# Output of a DFT surrogate for real and hypothetical materials (not simulated directly)

Task: estimate the ML-DFT (r2SCAN) result for the (10-14) surface of Fe3GaNb (space group R-3m).
Answer: work function φ 4.04 eV

Q: What does ML-HSE06+SOC give for the ZnSeTe (50% Te)/InAlP (56.25% In) heterojunction, coherently strained to (001)-oriented GaSb (remark: this method failed a lab check)?
A: The CBO (second layer relative to the first layer) is -0.16 eV.

Q: What does ML-DFT (r2SCAN) give for a Fe2CuGe2/Ge(110) stack?
A: The areal energy density of the interface is 1.31 J/m^2.

Task: estimate the ML-DFT (r2SCAN) result for CoIr5 intermetallic (space group Amm2, No. 38).
Answer: E_form 0.06 eV/atom